Sn<sub>6</sub>CuRu in C2/m / ML-r²SCAN+rVV10 / bulk modulus: 79 GPa
Pd<sub>2</sub>La<sub>2</sub>Se in P6<sub>2</sub>22 / ML-r²SCAN+rVV10 / bulk modulus: 79 GPa
La2Al2Si in Cmcm / ML-r²SCAN / bulk modulus: 65 GPa
HfZr<sub>2</sub>Te<sub>4</sub>Pd<sub>27</sub>Se<sub>2</sub> in I4/mmm / ML-r²SCAN / bulk modulus: 78 GPa